Approximate values: calculated results with some random noise added.

Turning to the vanadium–vacancy pair moving on the tantalum sublattice in TaN (P-6m2, WC-type), the approximate r2SCAN energy at the top of the highest solute-atom jump amounts to about 2.44 eV.
Applied to the palladium–vacancy pair moving on the molybdenum sublattice in Mo (Im-3m, bcc), approximate r2SCAN gives the energy at the top of the highest solute-atom jump as 0.3 eV.
Turning to the cadmium–vacancy pair moving on the calcium sublattice in CaF$_2$ (Fm-3m, fluorite-type, charge state -2), the approximate HSE06 energy at the top of the highest solute-atom jump amounts to 1.37 eV.
Going by approximate HSE06, the energy at the top of the highest solute-atom jump for the chlorine–vacancy pair moving on the oxygen sublattice in TiSrO$_3$ (I4/mcm, tetragonal, charge state +3) (remark: The guest and the vacancy have formal charges of one sign, so they may repel, and be kept together only by the definition) should be about 0.68 eV.
Approximate HSE06 energy at the top of the highest solute-atom jump for N migration by the vacancy mechanism in SiO2 (P3221, α-quartz, on O's site, paired with a vacancy of O, charge +1) (remark: r2SCAN's barrier changed by -0.33 eV from the smaller supercell to the larger, so it may not be converged in the cell's size; In r2SCAN a form with the empty site further from the guest, or the host further rearranged, lies up to 1.1 eV below the lowest compact form; The r2SCAN search in 72 sites also met a path whose top is at only about 3.4 eV): about 3.8 eV.
Here the energy at the top of the highest solute-atom jump for Cu migration by the vacancy mechanism in ZnSe (F-43m, zinc-blende, on Zn's site, paired with a vacancy of Zn, charge -2, unpaired electrons: 1) is given by approximate HSE06 as 0.8 eV.
Note that the approximate HSE06 energy at the top of the highest solute-atom jump for the magnesium–vacancy pair moving on the zinc sublattice in ZnS (F-43m, zinc-blende, charge state -2) is about 0.61 eV.
In the case of the hafnium–vacancy pair moving on the germanium sublattice in GeO$_2$ (P4$_2$/mnm, rutile, charge state -4), the energy at the top of the highest solute-atom jump from approximate r2SCAN is 3.0 eV.
The approximate r2SCAN energy at the top of the highest solute-atom jump for N migration by the vacancy mechanism in C (Fd-3m, diamond-cubic, on C's site, paired with a vacancy of C, charge -1, unpaired electrons: 2) (remark: If the spin changes on the way, to 0 unpaired electrons, the barrier in r2SCAN could be as low as 5.76 eV; If the spin changes on the way, to 0 unpaired electrons, the barrier in HSE06 could be as low as 6.05 eV, or lower if opposite spins part) is 4.96 eV.
Turning to Sc migration by the vacancy mechanism in ZnSe (F-43m, zinc-blende, on Zn's site, paired with a vacancy of Zn, charge -1), the approximate r2SCAN energy at the top of the highest solute-atom jump amounts to 0.61 eV.
For Al migration by the vacancy mechanism in La2O3 (P-3m1, hexagonal, on La's site, paired with a vacancy of La, charge -3) (remark: The lowest form's or the saddle's largest moves, in the smaller cell and then in HSE06, add up to over 0.8 Å, so HSE06's value is less sure), the energy at the top of the highest solute-atom jump at the approximate HSE06 level of theory is 1.1 eV.
Our approximate r2SCAN estimate of the energy at the top of the highest solute-atom jump for the zirconium–vacancy pair moving on the aluminum sublattice in AlN (P6$_3$mc, wurtzite, charge state -2) is about 1.07 eV.
With exchange and correlation described by approximate HSE06, the energy at the top of the highest solute-atom jump for Sn migration by the vacancy mechanism in SiC (F-43m, 3C, on Si's site, paired with a vacancy of Si, charge -1, unpaired electrons: 1) (remark: The final single points moved r2SCAN's barrier by -0.13 eV, so it depends on the k-points, or on which electronic state a run finds; At the lowest form or the saddle a carrier is only weakly bound, and spreads over much of the supercell) is about 3.7 eV.
Evaluating the energy at the top of the highest solute-atom jump for the sulfur–vacancy pair moving on the oxygen sublattice in HfSiO$_4$ (I4$_1$/amd, zircon-type, charge state 0) (remark: At the highest saddle the closed shell isn't the lowest electronic state) with approximate r2SCAN gives 3.43 eV.
Question: For the aluminum–vacancy pair moving on the silicon sublattice in SiC (P6$_3$mc, 4H, charge state -1, unpaired electrons: 2), what is the energy at the top of the highest solute-atom jump in approximate HSE06? Answer: about 4.0 eV.
Entry for the titanium–vacancy pair moving on the tantalum sublattice in Ta (Im-3m, bcc): approximate r2SCAN energy at the top of the highest solute-atom jump = about 0.55 eV.
The value we adopt for the approximate HSE06 energy at the top of the highest solute-atom jump of the fluorine–vacancy pair moving on the oxygen sublattice in Sc$_2$O$_3$ (Ia-3, bixbyite, charge state +3) (remark: The guest and the vacancy have formal charges of one sign, so they may repel, and be kept together only by the definition) is 2.01 eV.
